Output of a DFT surrogate for materials that may not exist (not first-principles results)

When HfTa3C2Pd2 (P3m1) is calculated with ML-DFT (r2SCAN), the formation energy per atom is -0.60 eV/atom.
When AsBiSi (No. 62) is calculated with ML-hybrid DFT (HSE06), the estimated band gap is 0.11 eV.
When Y5Si3/6H-SiC(0001) is calculated with ML-r²SCAN with HSE06 band edges (remark: this method failed a lab check), the Schottky barrier Φn is 0.85 eV.
We ran ML-hybrid DFT (HSE06) on the (22-1) surface of SiGe2TeS3 (C2/c) (from the bulk band edges) and found that its ionisation energy is 5.67 eV.
We ran ML-r²SCAN with HSE06's shift on amorphous Ge27S23Se34Te16 (remark: a learned potential made the glass; this method failed a lab check) and found that its estimated band gap energy by the Tauc method is 1.42 eV.
We ran ML-hybrid DFT (HSE06) on Ni on the Ga site (NiGa) in AgGaSiSe4 (No. 82) (remark: further charges may be stable) and found that its (-1/0) level relative to the valence band maximum is 0.48 eV.
When La4Sn2Pd (I-42d) is calculated with ML-DFT (r2SCAN), the formation energy per atom is -0.84 eV/atom.
When SrLaTlSb2I7 (No. 2) is calculated with ML-r²SCAN+rVV10, the hole effective mass is 1.36 m_e.
We ran ML-r²SCAN+rVV10 on a (010) slab of Ca2La2TaMoAs5 (No. 13) and found that its workfunction is 3.34 eV.
When a neutral Cu vacancy (VCu) in CsCuPuSe3 (No. 63) (under copper-rich conditions) is calculated with ML-r²SCAN+rVV10, the energy of formation is 1.18 eV.
We ran ML-r²SCAN+rVV10 with HSE06 band edges on the IrO2(110)–monolayer SnO interface (remark: this method failed a lab check) and found that its Schottky barrier Φn is 2.24 eV.
We ran ML-hybrid DFT (HSE06) on BaSe2 (No. 139) and found that its estimated band gap is 1.48 eV.
We ran ML-DFT (r2SCAN) on a (010) slab of Ag15CuAl8B8O32 (No. 5) and found that its γ_surf is 0.95 J/m2.
We ran ML-r²SCAN+rVV10 with HSE06 band edges on the Cd(0001)/Li2O(110) interface and found that its Schottky barrier Φn is 3.50 eV.
We ran ML-DFT (r2SCAN) on Zr3Re3OsO2 (No. 4) and found that its formation energy per atom is -1.41 eV/atom.
When the (110) surface of Mg2SnO4 (P42/mbc) is calculated with ML-DFT (r2SCAN), the ionisation energy is 6.20 eV.